## MoWSe2S2 (R3)
ML-r2SCAN+rVV10 results
vibrational free energy (100 K): 42.5 meV/atom

## Mg2In2Te5 (P-3m1)
ML-r2SCAN+rVV10 results
vibrational free energy (100 K): 12.8 meV/atom

## TiSi (Cmcm)
ML-r²SCAN results
vibrational free energy (100 K): 54.1 meV/atom

## Tl2MnSnTe4 (I-42m)
ML-r2SCAN+rVV10 results
vibrational free energy (100 K): 2.3 meV/atom

## Ra4Mg2In2O9 (Fmmm)
ML-r²SCAN results
vibrational free energy (100 K): 44.3 meV/atom

## RhV3Se6 (P-1)
ML-r²SCAN results
vibrational free energy (100 K): 27.4 meV/atom

## Na3Y3PaS8 (R-3m)
ML-r²SCAN results
vibrational free energy (100 K): 29.8 meV/atom

## BaPdS2 (P-421m)
ML-r2SCAN+rVV10 results
vibrational free energy (100 K): 26.2 meV/atom